# Machine-learning estimates (not first-principles results)

According to ML-r2SCAN+rVV10, ML PdSe$_2$ in contact with Re (10-10) has an unrelaxed work of adhesion of 5.24 J m⁻².